| formula | functional | remark | result |
|---|---|---|---|
| amorphous Si₁₉.₅Ta₈.₈Sc₄.₂O₆₇.₄ | ML-DFT-r2SCAN | a learned potential made the glass | energy of formation per atom -3.01 eV atom⁻¹ |
| Si(100) covered by CuAl₂ | ML-r²SCAN with HSE06 band edges | this method failed a lab check | n-type Schottky barrier height 0.53 eV |